| formula | space group | case | functional | remark | result |
|---|---|---|---|---|---|
| Cs2HgSnTe4 | #121 | - | ML-HSEsol | - | ε_inf 6.61 |
| Cd2BrF3 | #20 | - | ML-HSE06 with spin-orbit coupling where it matters, over all directions | - | electron band mass 0.35 m_e |
| Ba6Ni7Ge2B2Ir7 | #82 | - | ML-r²SCAN | - | room-temperature resistivity 87 μΩ-cm |
| interface between amorphous NbTaO5 and GaN | - | - | ML-r²SCAN with hybrid band edges | a learned potential made the glass; this method failed a lab check | conduction-edge offset (barrier for electrons) 0.89 eV |
| Si(100) with a NaBr(110) overlayer | - | - | ML-r²SCAN+rVV10 with HSE06 band edges | - | VBO (NaBr − Si) -3.31 eV |
| ZnTl2SnP4 | #82 | - | ML-r²SCAN | - | bulk elastic modulus 64 GPa |
| Zn3PtO5 | R-3 | - | ML-r²SCAN | - | mh* 2.41 m_e |
| Fm-3m AgCl(110) on Fm-3m Ir(110) | - | - | ML-r²SCAN+rVV10 | this method failed a lab check | work of separation per unit area 2.11 J/m² |
| t-ZrO2(001) deposited on RuSb2(110) | - | - | ML-r²SCAN+rVV10 | this method failed a lab check | work of separation per unit area 0.50 J/m² |
| Mg3N2 | R3m | - | ML-r²SCAN, quasi-harmonic to first order | - | r2SCAN-calculated average linear thermal expansivity at T = 300 K 9.2 ppm/°C |
| amorphous Ga95Sn5 oxide | - | - | ML-r²SCAN+rVV10 | a learned potential made the glass | per-atom formation energy -1.98 eV per atom |
| TiMn6Al6 | #44 | - | ML-r²SCAN | - | predicted VBM–CBM gap 0.00 eV |
| Ge/Hg0.0625Mg0.9375S on GaAs(001) | - | - | ML-HSE06 + spin-orbit coupling | this method failed a lab check | CBO (Hg0.0625Mg0.9375S − Ge) 0.19 eV |
| ZrSn2N4 | C2/c | - | ML-r²SCAN | - | predicted VBM–CBM gap 1.64 eV |
| bilayer VGeSe3 | - | - | ML-r²SCAN+rVV10 | this method failed a lab check | separation energy per unit area 0.292 J/m² |
| Bi3Zn2Ta3O14 (01-12) | #166 | from the bulk band edges | ML-HSE | - | ionization potential (IP) 6.67 eV |
| CsCuO(O2) | P21/c | (010) surface | an ML model of the study of adsorption in HSE06+D4 (starting from r²SCAN's structures) | - | OH adsorption energy (HSE06+D4) 1.73 eV |
| TlCrF4 | #189 | - | ML-r²SCAN+U and HSE06 | - | static εr 12.5 |
| Hf7SnO16 | P2 | - | ML-HSE | - | predicted VBM–CBM gap 5.73 eV |
| amorphous As30Sb8Te62 | - | - | ML-r²SCAN+D3 | a learned potential made the glass | ΔE_form 0.10 eV per atom |
| Ta3N5(001) with a zinc-blende BN(110) overlayer | - | - | ML-r²SCAN+rVV10 with HSE06 band edges | - | VBO (BN − Ta3N5) -0.54 eV |
| BiGaTiS5 | #2 | - | ML-r²SCAN | - | ε∞ (r2SCAN) 10.3 |
| C22H20N4O6 | P-1 | - | ML-r²SCAN+rVV10 | - | mh* 8.1 m_e |
| amorphous Si75Al19Sc6 oxynitride with 6% N | - | - | an ML model of a learned potential | - | density (d) 2.41 g cm⁻³ |